Predictions of a model fitted to DFT for real and hypothetical materials.

When Y<sub>4</sub>ZnS<sub>3</sub> (Cmmm, No. 65) is calculated with ML-r2SCAN, the total DOS at the Fermi energy is 0.354 per eV per atom. We ran ML-r2SCAN on Pd<sub>4</sub>W<sub>3</sub>Sb (Pmma, No. 51) and found that its total DOS at the Fermi energy is 0.516 per eV per atom.